Estimated by a model fitted to DFT

crystal, method, remark, result
Rb₂S₃(010) with a CoB(210) overlayer, ML-estimated r2SCAN+rVV10, this method failed a lab check: work of separation, interface separation energy 1.29 J m⁻²
P6/mmm AlB2(10-12) on F-43m HfPdSn(110), ML-estimated r2SCAN+rVV10, this method failed a lab check: work of separation, interface separation energy 2.78 J m⁻²
CaTi₂O₄(010) with a Ni₃P(101) overlayer, ML-estimated r2SCAN+rVV10, -, interface separation energy 2.28 J m⁻²
Mo₂C(101) (ζ-Fe2N structure)–Na(110) interface, ML-estimated r2SCAN+rVV10, "this method has passed no lab check, and failed one on pairs that react", work of interfacial separation per unit area 1.42 J m⁻²